# Values estimated by a neural network for real and hypothetical materials

crystal; symmetry; functional; unscreened plasma energy (minimum over polarisation directions) [eV]
tetragonal CuHf2Pd9; P4/mmm, no. 123; ML-DFT-r2SCAN; 2.74
MgNi6Bi6; P6/mmm; ML-DFT-r2SCAN; 3.33
trigonal Ba3Co2Sn6Y3; P3m1, no. 156; ML-DFT-r2SCAN; 0.90
tetragonal In4MgRh; I4/mcm, no. 140; ML-DFT-r2SCAN; 4.06
tetragonal CaFS2Sn; P4/nmm, no. 129; ML-r2SCAN+rVV10; 0.16
BaAgInBi2; I-4m2; ML-r2SCAN+rVV10; 1.27
monoclinic Hf18Pt5Ru10; C2/m, no. 12; ML-DFT-r2SCAN; 1.97
cubic Au4In3Sn5; P-43m, no. 215; ML-DFT-r2SCAN; 5.36
hexagonal Mg3Ti3Zn2; P-62m, no. 189; ML-DFT-r2SCAN; 1.80
HfMg2Ge2; P4/mmm; ML-DFT-r2SCAN; 3.61
tetragonal FHfZn5; P4/mmm, no. 123; ML-DFT-r2SCAN; 4.38
triclinic Ca3Ga7Mg2; P-1, no. 2; ML-DFT-r2SCAN; 3.08